Surrogate-model predictions

1. HfZrO4 (Pc), S_O substitution next to Sr on the Hf site, an ordered alloy: ML-predicted HSE06 binding energy for S_O(+2) + Sr_Hf(-2) → S_O–Sr_Hf(0) 1.26 eV
2. C (Fd-3m), one Be atom in an interstitial position adjacent to a single Pt atom replacing C: surrogate HSE06 neutral complex dissociation energy 3.27 eV
3. HfO2 (Pca21), Br on O's site next to interstitial F: estimated HSE06 binding energy (positive if they attract) (between neutral defects) 4.82 eV
4. rhombohedral LaAlO3, Si_Al-Ta_La complex: estimated HSE06 pair binding energy at total charge +2 0 eV
5. SiGe, ordered as zinc blende (the real alloy is random), single Ru atom replacing Ge paired with one P atom in place of a host Ge atom at nearest-neighbour distance: surrogate HSE06 energy released by the reaction P_Ge(+1) + Ru_Ge(-1) + e⁻ → P_Ge–Ru_Ge(-1) 0.44 eV
6. θ-Al2O3, Cu_i interstitial beside a Cd_Al substitution: ML-estimated HSE06 binding energy (positive if they attract) (between neutral defects) 6.14 eV
7. 2H-WS2 (P63/mmc), one Ti atom in place of a host W atom and Mo at a site normally held by W on neighbouring sites: estimated HSE06 binding energy (positive if they attract) (Mo_W(0) + Ti_W(-2) → Mo_W–Ti_W(-2)) -0.19 eV
8. 2H-MoS2, substitutional Ga on the Mo site in the first coordination shell of the Ba-on-Mo substitution: surrogate HSE06 energy gain upon Ba_Mo(0) + Ga_Mo(-1) → Ba_Mo–Ga_Mo(-1) 1.31 eV
9. wurtzite GaN (P63mc), C on Ga's site next to interstitial Ni: ML-HSE06 energy lowering upon pairing, C_Ga(+1) + Ni_i(0) → C_Ga–Ni_i(+1) 1.4 eV
10. rutile SnO2, Ge_Sn-Cr_i complex: ML-HSE06 defect-pair binding energy for Ge_Sn(0) + Cr_i(+3) → Ge_Sn–Cr_i(+3) 0.44 eV
11. bixbyite In2O3 (Ia-3), complex of interstitial C and C occupying one In site at nearest-neighbour separation: ML-predicted HSE06 binding energy of the neutral pair 3.23 eV
12. β-Si3N4 (P63/m), nearest-neighbor pair of a vacant nitrogen site and silver on the silicon site: ML-predicted HSE06 binding energy (positive if they attract) (Ag_Si(+1) + v_N(+1) → Ag_Si–v_N(+2)) 4.1 eV
13. monoclinic ZrO2, Li at an interstitial site and an extra F atom between lattice sites side by side: surrogate HSE06 stabilization energy of the pair in F_i(-1) + Li_i(+1) → F_i–Li_i(0) 0.65 eV
14. 2H-WSe2, interstitial O as a nearest neighbour of substitutional C on the W site: ML-predicted HSE06 fixed-charge binding energy (q = -1) 0.66 eV
15. hafnon, HfSiO4, nearest-neighbor pair of a vacant Hf site and Zr substituting for Si: ML-predicted HSE06 E_B (neutral) 1.4 eV
16. CaF2 (Fm-3m), complex of a Sn_Ca substitution and tin in place of one calcium atom: ML-estimated HSE06 binding energy for Sn_Ca(-1) + Sn_Ca(-1) → Sn_Ca–Sn_Ca(-2) 0.95 eV